{"formula": "K3Na3Ca4Cr6Sn4", "sg": "I4/mmm", "xc": "ML-r2SCAN meta-GGA", "largest phonon band gap [cm⁻¹]": 14}
{"formula": "La4AgTe3", "sg": "Pm-3m", "xc": "ML-r2SCAN+rVV10", "largest phonon band gap [cm⁻¹]": 11}
{"formula": "Se(H2SO4)2(HSO4)2", "sg": "P21/c", "xc": "ML-r2SCAN+U+rVV10", "largest phonon band gap [cm⁻¹]": 1422}
{"formula": "monocelsian (BaAl2Si2O8)", "xc": "ML-r2SCAN meta-GGA", "largest phonon band gap [cm⁻¹]": 151}
{"formula": "SrSe", "sg": "Fm-3m", "xc": "ML-r2SCAN+rVV10", "largest phonon band gap [cm⁻¹]": 1}
{"formula": "LiNiBO3", "sg": "P-6", "xc": "ML-r2SCAN+U", "largest phonon band gap [cm⁻¹]": 221}
{"formula": "Mn3GaC2", "sg": "P63/mmc", "xc": "ML-r2SCAN meta-GGA", "largest phonon band gap [cm⁻¹]": 124}
{"formula": "BaAg2Se2", "sg": "I4/mmm", "xc": "ML-r2SCAN meta-GGA", "largest phonon band gap [cm⁻¹]": 3}
{"formula": "MgTaNbO4", "sg": "P-1", "xc": "ML-r2SCAN meta-GGA", "largest phonon band gap [cm⁻¹]": 0}
{"formula": "Nb4Fe2C", "sg": "Fd-3m", "xc": "ML-r2SCAN meta-GGA", "largest phonon band gap [cm⁻¹]": 276}
{"formula": "ordered BeTe0.75Se0.25", "sg": "P-4m2", "xc": "ML-r2SCAN meta-GGA", "largest phonon band gap [cm⁻¹]": 188}
{"formula": "Cr6S", "sg": "P-1", "xc": "ML-r2SCAN meta-GGA", "largest phonon band gap [cm⁻¹]": 18}